Machine-learning estimates, not calculations

1. monoclinic hafnium(IV) oxide, hafnium-site niobium complexed with interstitial carbon: estimated DFT-HSE06 (remark: shallow levels aren't counted) trap level Et − Ev (+/-) 3.17 eV
2. 4H-carborundum (P63mc, no. 186), N_i diffusion, triply negative: ML-DFT-r2SCAN migration barrier 2.48 eV
3. alpha-gallium mononitride, gallium-site silver complexed with nitrogen-site tellurium: ML-predicted DFT-HSE06 pair binding energy (Fermi level at the valence band maximum, energy released on pairing) 2.05 eV
4. 2H-aluminium nitride, aluminum-site iron complexed with interstitial hydrogen: surrogate DFT-HSE06 (remark: shallow levels aren't counted) trap level Et − Ev (0/-) 4.17 eV
5. α-quartz silicon(IV) oxide, silicon-site boron complexed with silicon-site beryllium: surrogate DFT-HSE06 (remark: shallow levels aren't counted) trap level Et − Ev (-/2-) 3.55 eV
6. diamond cubic elemental silicon (Fd-3m, no. 227), substitutional palladium complexed with substitutional platinum: ML-estimated DFT-HSE06 pair binding energy ((Pd_Si-Pt_Si)^- formed from Pd_Si^0 + Pt_Si^-, energy released on pairing) 1.23 eV
7. beta-trisilicon tetranitride, nitrogen-site carbon complexed with silicon-site zirconium: estimated DFT-HSE06 (remark: shallow levels aren't counted) trap level Et − Ev (0/-) 1.87 eV
8. cubic diindium trioxide, interstitial manganese complexed with an oxygen interstitial: ML-predicted DFT-HSE06 (remark: shallow levels aren't counted) trap level Et − Ev (4+/3+) 0.2 eV
9. θ-aluminum(III) oxide (C2/m, no. 12), oxygen-site nitrogen complexed with aluminum-site scandium: estimated DFT-HSE06 pair binding energy ((N_O-Sc_Al)^3+ formed from N_O^3+ + Sc_Al^0, energy released on pairing) -0.05 eV
10. zincblende aluminium arsenide (F-43m, no. 216), Sn_i diffusion, singly positive: ML-DFT-r2SCAN migration barrier 1.29 eV
11. BN (F-43m), W on B's site next to Zr on B's site: surrogate DFT-HSE06 pair binding energy (Fermi level at the conduction band minimum, energy released on pairing) 1.69 eV
12. monoclinic zirconium(IV) oxide (P21/c, no. 14), zirconium-site barium complexed with interstitial fluorine: ML-DFT-HSE06 pair binding energy ((Ba_Zr-F_i)^3- formed from Ba_Zr^2- + F_i^-, energy released on pairing) 0.47 eV
13. A-lanthanum sesquioxide, lanthanum-site aluminum complexed with interstitial vanadium: estimated DFT-HSE06 pair binding energy ((Al_La-vanadium_i)^0 formed from Al_La^0 + vanadium_i^0, energy released on pairing) 0.79 eV